| compound | functional | remark | hole barrier from the first layer into the second layer [eV] |
|---|---|---|---|
| KTa0.5Sb0.5O3/La0.5Bi0.5InO3 on Ba0.5Pb0.5HfO3(001) | an ML model of a dielectric-dependent hybrid+SOC | this method failed a lab check | -0.83 |
| KTaO3/Y0.5Bi0.5ScO3 heterojunction on SrZr0.75Hf0.25O3(001) | an ML model of a dielectric-dependent hybrid+SOC | this method failed a lab check | -0.51 |
| La0.5Bi0.5Al0.75Sc0.25O3/KNbO3 on La0.5Bi0.5Al0.75Sc0.25O3(001) | an ML model of a dielectric-dependent hybrid+SOC | this method failed a lab check | 0.61 |
| La0.5Bi0.5InO3/PbTiO3 on BaSnO3(001) | an ML model of a dielectric-dependent hybrid+SOC | this method failed a lab check | -0.36 |
| β-Al0.75Ga1.25O3/β-Al0.5In0.25Ga1.25O3 on β-AlGaO3(001) | an ML model of a dielectric-dependent hybrid+SOC | this method failed a lab check | -0.18 |
| β-Ga2O3/β-Al1.25Ga0.75O3 heterojunction on β-AlGaO3(001) | an ML model of a dielectric-dependent hybrid+SOC | this method failed a lab check | 0.20 |
| KSbO3/PbHfO3 heterojunction on LaGaO3(001) | an ML model of a dielectric-dependent hybrid+SOC | this method failed a lab check | -1.37 |
| BiGaO3/KTaO3 heterojunction on K0.5Ag0.5NbO3(001) | an ML model of a dielectric-dependent hybrid+SOC | this method failed a lab check | 0.90 |
| β-AlGaO3/β-Al0.75Ga1.25O3 heterojunction on β-Al0.25Ga1.75O3(−201) | an ML model of a dielectric-dependent hybrid+SOC | this method failed a lab check | -0.07 |
| LaGa0.5Sc0.5O3/BaSnO3 heterojunction on LaGa0.5Sc0.5O3(001) | an ML model of a dielectric-dependent hybrid+SOC | this method failed a lab check | 0.67 |
| LaSc0.75In0.25O3/K0.5Na0.5NbO3 heterojunction on PbZrO3(001) | an ML model of a dielectric-dependent hybrid+SOC | this method failed a lab check | -0.36 |
| SrGeO3/K0.5Na0.5Ta0.25Nb0.75O3 on Sr0.5Ca0.5Zr0.75Ti0.25O3(001) | an ML model of a dielectric-dependent hybrid+SOC | this method failed a lab check | 0.16 |